# Values estimated by a neural network for real and hypothetical materials

[ML-r²SCAN+U+rVV10] Br8CaCd3 (Im-3m): hole mass = 2.04 m_e
[ML-r²SCAN+rVV10] C6H16I2P2Sn (P-1): hole mass = 3.16 m_e
[ML-r²SCAN] LaBi2O4Cl (P4/mmm), (210) surface, from the bulk band edges: ionization potential = 5.71 eV
[ML-r²SCAN+rVV10] BaZnOS(010)/cubic ZnS(111)A interface (remark: this method failed a lab check): work of separation = 0.68 J/m²
[ML-r²SCAN] Ge3Lu5O (I4/mcm), neutral O vacancy, O-rich limit: defect formation energy = 6.41 eV
[an ML model of the study of a defect (r²SCAN, against HSE06's band edges)] CaZnSnN2 (Pbcn), Ti on Sn's site (remark: further charges may be stable): defect's formation energy in mid-gap, under the growth that favours it = 2.58 eV
[ML-r²SCAN+rVV10] InPt3Se3Te2 (P212121): energy of formation = -0.46 eV per atom
[ML-r²SCAN] Sr23.1Sc10.3Si9.4O57.3 glass (remark: a learned potential made the glass): predicted gap with tail states = 3.85 eV
[ML-r²SCAN] Cu (P4132), isolated Co solute atom: heat of solution from its element = 0.50 eV
[ML-r²SCAN] Zr26.3Al14.2O31N28.6 glass (remark: a learned potential made the glass): static dielectric constant = 22.6
[ML-r²SCAN] Mo (Im-3m), dilute Sr solute: heat of solution from its element = 4.84 eV
[ML-r²SCAN] ordered Hf1.5Zr2.5Mg1.5Cd1.5 (P-31m): energy of formation = -0.04 eV per atom
[ML-r²SCAN] HgO12Pt2Sr7 (Pca21): static permittivity = 14.5
[ML-r²SCAN] ZrRu/a-SiO2 interface (remark: a learned potential made the glass): unrelaxed work of separation = 2.25 J/m²
[ML-DD-RSH-CAM] CaO (Fm-3m), Tm substitutional on Ca (remark: further charges may be stable; 4f levels left out): transition level above valence band (+1/0) = 6.75 eV
[ML-r²SCAN, quasi-harmonic to first order] N12Zr11 (P-31m): mean linear thermal expansion at 300 K by r2SCAN = 7.2 10⁻⁶/K
[ML-HSE06 + spin-orbit coupling] In0.0625Ga0.9375As/In0.5Al0.125Ga0.375As (substrate: InAs(001)) (remark: this method failed a lab check): hole barrier from the first layer into the second = 0.23 eV
[ML-r²SCAN] Ga5InMg7 (Imm2), (001) surface plane: work function = 3.90 eV
[ML-r²SCAN on a learned potential's paths] chalcopyrite GeN2Zn, V_Zn migration, ion charge: 2, path: the easiest: migration barrier = 1.53 eV
[ML-r²SCAN] amorphous Si41Ga41Hf18 oxide (remark: a learned potential made the glass): static dielectric constant = 8.4
[an ML model of a dielectric-dependent hybrid + spin-orbit coupling] β-AlGaO3/β-Al1.5In0.25Ga0.25O3 on β-Al0.5In0.25Ga1.25O3(010) (remark: this method failed a lab check): electron barrier from the first layer into the second = -0.11 eV
[ML-r²SCAN with HSE06 band edges] NiSi2 on H-terminated diamond(001) (remark: this method failed a lab check): electron barrier = 4.91 eV
[ML-r²SCAN] CaLaNi2Si2 (Imm2): predicted band gap = 0.00 eV
[ML-r²SCAN+rVV10] As4MgTh5 (R-3m): shear modulus = 37.6 GPa